Estimates, from a fitted model

# ML-estimated unit-cell parameter a [Å]; ML-estimated Debye temperature Θ_D [K]; ML-estimated thermal conductivity κ [W/mK]; ML-estimated elastic modulus E [GPa]; ML-estimated bulk modulus [GPa]
CuTi1.05Sn0.95S4 (Fd-3m, No. 227) | 10.42, 300, 0.9, 74, 76
Rh6PrB4 (P-6m2, No. 187) | 6.97, 420, 18, 245, 228
AlPdCsF6 (P42/mnm, No. 136) | 8.41, 310, 1.9, 64, 49.4
Cu3Br0.049N0.931O0.05 (Pm-3m, No. 221) | 4.491, 310, 4.3, 105, 112
Zn2Nd2CaO6 (I4/mmm, No. 139) | 4.594, 420, 2.2, 166, 129
Te3Sm2O5H2 (I4/mmm) | 5.014, 240, 2.0, 62, 59
Pd2Al7Y3 (R-3m, No. 166) | 6.55, 410, 22, 155, 96
Sr0.92Ba0.08MnO3 (P63/mmc, No. 194) | 5.323, 490, 3.0, 178, 127
NaNi0.99Co0.01As (P4/nmm, No. 129) | 3.941, 260, 9, 58, 48.7
CeSiPt2 (P6222) | 5.057, 210, 9, 114, 133
Rh0.975Re0.025 (Im-3m, No. 229) | 4.524, 480, 120, 369, 270
SnCdLi2 (F-43m, No. 216) | 6.79, 250, 2.4, 52, 40.1
Mo5O4P4Y (I4/mmm, No. 139) | 5.629, 470, 6.1, 234, 188
Ir3TaBa4O12 (R-3m, No. 166) | 5.941, 310, 1.6, 127, 128
Li0.072Na0.528Ba0.4Nb0.35Ti0.65O3 (Pm-3m, No. 221) | 3.940, 490, 1.8, 180, 120
TlBrF6 (R-3) | 9.02, 160, 0.8, 21.8, 14.8